Output of a DFT surrogate for known or invented materials (not first-principles results)

| crystal | symmetry | system | method | remark | result |
|---|---|---|---|---|---|
| P-3m1 Nd2O2S(0001) on R-3m RbDyS2(10-14) | - | - | ML-r²SCAN+rVV10 with HSE06 band edges | 4f levels left out | VBO (Nd₂O₂S relative to RbDyS₂) -0.49 eV |
| monoclinic lanthanum orthoniobate | #15 | (001) face, from the bulk band edges | ML-hybrid DFT (HSE06) | - | ionization energy 7.83 eV |
| monoclinic lutetium digermanate | #14 | - | ML-r²SCAN+rVV10 | - | heat of formation -2.84 eV per atom |
| SrV(PO4)2 | C2/m | (001) surface, from the bulk band edges | ML-hybrid DFT (HSE06) | - | ionization energy 5.18 eV |
| hexagonal aluminium nitride | #186 | vanadium replacing Al | ML-DD-RSH-CAM | further charges may be stable | ε(+/0) − E_v 2.55 eV |
| melt-quenched amorphous Zn₀.₄₇Ti₀.₂₆Hf₀.₂₄Ga₀.₀₃O₁.₅₁₅ | - | - | ML-r²SCAN+rVV10 | a learned potential made the glass | dens. 6.34 g/cm3 |
| Mg2CdZn2Se5 | I-4m2 | (1110) surface, from the bulk band edges | ML-hybrid DFT (HSE06) | - | ionization energy 6.41 eV |
| IrPdAs4 | Pm | (10-1) surface | ML-r²SCAN+rVV10 | - | work function 5.07 eV |
| WSi₂(110) contact to ML PdS₂ | - | - | ML-r²SCAN+rVV10 | - | unrelaxed W_sep 1.85 J/m2 |
| CsGa3Zr3Te3 | Immm | - | ML-r²SCAN+rVV10 | - | modulus of rigidity (G) 27.9 GPa |
| NbN on a BP(001) substrate | - | - | ML-DFT (r2SCAN) | - | energy per unit interface area 0.44 J/m2 |
| interface of AlSb with Cd₀.₈₇₅Mg₀.₁₂₅S₀.₈₁₂₅Te₀.₁₈₇₅ on InAs₀.₆₈₇₅P₀.₃₁₂₅(001) | - | - | ML-HSE06 with spin–orbit coupling | this method failed a lab check | VBO (AlSb relative to Cd₀.₈₇₅Mg₀.₁₂₅S₀.₈₁₂₅Te₀.₁₈₇₅) 1.33 eV |
| Si₂N₂O(110) with a cubic C(100) overlayer | - | - | ML-r²SCAN+rVV10 with HSE06 band edges | - | VBO (C relative to Si₂N₂O) 1.85 eV |
| Ca16La3ZnAgN11 | Amm2 | - | ML-DFT (r2SCAN) | - | B_0 57 GPa |
| WRh₃ on a Si(111) substrate | - | - | ML-DFT (r2SCAN) | - | energy per unit interface area -1.08 J/m2 |
| ZrGa5Se4 | I4/mmm | - | ML-r²SCAN+rVV10 | - | heat of formation -0.52 eV per atom |